Estimated by a model fitted to DFT

molybdenite (molybdenum disulphide) (No. 194), interstitial O atom neighboring a Hf-for-Mo substitution (Oᵢ–Hf_{Mo}); surrogate HSE06; binding energy (energy released on pairing) for neutral pair from neutral constituents 0.48 eV
4H-silicon carbide, Pd-for-Si substitution neighboring a P-for-Si substitution (Pd_{Si}–P_{Si}); estimated HSE06 (remark: shallow levels aren't counted); charge-state transition level (+/0) referenced to the VBM 0.72 eV
h-boron nitride, Ni-for-B substitution neighboring N on the B site (Ni_{B}–N_{B}); estimated HSE06 (remark: shallow levels aren't counted); charge-state transition level (0/−) under the CBM 2.76 eV
HfO2 (Pca21), Fe migration by the interstitial mechanism, polar orthorhombic, charge +1; ML-predicted r2SCAN; migration barrier 2.26 eV